Predictions of a model fitted to DFT for possibly hypothetical materials (not first-principles results)

With ML-r2SCAN meta-GGA, we obtain for As1 Np2 Rh3 (R-3m) a colour CIELAB (L*) of 79.
Calculations on Hf6 In2 Ir1 (P-62m) with ML-r2SCAN meta-GGA yield a colour CIELAB (L*) of 75.
With ML-r2SCAN meta-GGA, we obtain for B1 Mg1 Ni2 Rh1 (P4/mmm) a colour CIELAB (L*) of 82.
Calculations on Au1 Co4 Tb1 (F-43m) with ML-r2SCAN meta-GGA yield a colour CIELAB (L*) of 81.
With ML-r2SCAN meta-GGA, we obtain for La2YLu3Sb4 (P21/m) a colour CIELAB (L*) of 67.
With ML-r2SCAN meta-GGA, we obtain for O1 Sn1 Sr1 Zn2 (P4/mmm) a colour CIELAB (L*) of 75.
With ML-r2SCAN meta-GGA, we obtain for Au10 La1 Pd2 (Fmmm) a colour CIELAB (L*) of 79.
Calculations on Cu4 Ga4 La3 (Immm) with ML-r2SCAN meta-GGA yield a colour CIELAB (L*) of 75.